Neural-network predictions (not first-principles results)

Formula & Space group & Case & Method & Remark & Result \\
\hline
FrOsF6 & P63 & - & ML-r²SCAN & - & electronic permittivity 2.34 \\
interface of In0.25Al0.75As with Al0.5625Ga0.4375As, (001) orientation, at the in-plane lattice constant of InP & - & - & ML-HSE06 + SOC & this method failed a lab check & hole barrier from the first layer into the second -0.20 eV \\
RbZnAlF6 & Pnma & - & ML-r2SCAN+rVV10 & - & hole mass 8.0 m_e \\
Sr9Si19Ag4N6O40 & P-1 & - & ML-r²SCAN & - & mean linear thermal expansion at 300 K 6.5 ppm/K \\
Li3SrCrN3 & R-3 & N vacancy & ML-DD-RSH-CAM & further charges may be stable & transition level above valence band (0/-1) 2.13 eV \\
amorphous Si0.9Ho0.1O1.95 on monolayer WSe2 & - & - & ML-r2SCAN with hybrid band edges & a learned potential made the glass; this method failed a lab check; 4f levels left out & electron barrier 2.10 eV \\
Ni4Sn7As6 & Pbcn & - & ML-r²SCAN & - & plasma frequency 3.05 eV \\
TiOs2Mg & Fm-3m & - & ML-PBEsol & - & shear modulus 79 GPa \\
Bi2(TeO3)3 & P21/c & interstitial H & ML-r2SCAN with HSE06 band edges & further charges may be stable & transition level above valence band (+1/0) 3.02 eV \\
GdTaO4 (001) on a MgO (100) substrate & - & - & ML-r2SCAN+rVV10 & this method failed a lab check & work of separation 1.12 J/m² \\
Nb in the Au matrix (T = 500 K) & - & - & ML-r²SCAN & - & free energy of segregation to grain boundaries -0.21 eV \\
Mg6NiGe6Bi6Sb & Amm2 & - & ML-HSE06 & - & estimated band gap 0.00 eV \\
Ti & P63/mmc & dilute Ag solute & ML-r²SCAN & - & heat of solution from its element 0.43 eV \\
YUSn3GeS8 & R3 & - & ML-HSE06 & - & estimated band gap 1.78 eV \\
Ga2Hf2O5Se2 & I4/mmm & - & ML-r²SCAN & - & mean electron mass 0.36 electron masses \\
a-Zn25.5Si17.7O48.9N8 & - & - & ML-r2SCAN+rVV10 & a learned potential made the glass & density 4.02 g/cm³ \\
SrZnAl2S5 & C2/m & Li in an interstitial position & ML-HSE06 & further charges may be stable & transition level above valence band (+1/0) 3.54 eV \\
Fm-3m PbSe(111) on I-42d CuGaSe2(110) & - & - & ML-r2SCAN+rVV10 with HSE06 band edges & - & valence offset (film less substrate) 0.79 eV \\
Hf36GeSi17C18 & P-6m2 & - & ML-r²SCAN & - & bulk modulus 172 GPa \\
ZrC (100) on a HfS2 (0001) substrate & - & - & ML-r2SCAN+rVV10 & this method failed a lab check & work of separation 0.62 J/m² \\
La3V2In3Te3Se2 & Amm2 & - & ML-PBEsol & - & bulk modulus 64 GPa \\
Ca9Al6ZnP14 & R3 & - & ML-r²SCAN & - & mean electron mass 0.94 electron masses \\
crystalline Nb3Au/ZrO2 interface, with 4.5 interfacial O atoms per nm² & - & - & ML-r²SCAN & a learned potential made the glass; this method failed a lab check & effective work function 3.88 eV \\
V2C/3C-SiC (110) interface & - & - & ML-r2SCAN with HSE06 band edges & this method failed a lab check & electron barrier 0.47 eV \\
SrLaCaNbO6 & P3m1 & (11-20) face & ML-r²SCAN & - & surface energy 1.02 J/m² \\
Hg(OH)F & P21/c & (11-1) surface, from the bulk band edges & ML-HSE06 & - & ionization potential 7.70 eV \\
RbCuHfTe3 & P2_1/m & - & ML-r2SCAN+rVV10 & - & energy of formation -0.92 eV per atom \\
bilayer Ni2AsI2 & - & - & ML-r2SCAN+rVV10 & this method failed a lab check & work of separation 0.301 J/m² \\
F-43m AlSb(110) on R-3m KYS2(10-14) & - & - & ML-r2SCAN+rVV10 & this method failed a lab check & work of separation 0.43 J/m² \\
LuSc2InRu4 & I4/mmm & (001) face & ML-r²SCAN & - & surface energy 1.86 J/m² \\
a-Al18.5Si14.9La6.2B4.4O21.3N34.7 & - & - & ML-r2SCAN with HSE06's shift & a learned potential made the glass; this method failed a lab check & estimated Tauc gap 4.47 eV \\
LiAgZrSe3 & I-4 & - & ML-r²SCAN & without LO-TO splitting & top optical phonon 309 cm⁻¹ \\